Output of a DFT surrogate for possibly hypothetical materials

Formula & Symmetry & Theory & Enthalpy of formation [eV/atom] \\
\hline
K2AgAuO4 & Amm2, No. 38 & ML-DFT (r2SCAN) & -0.8 \\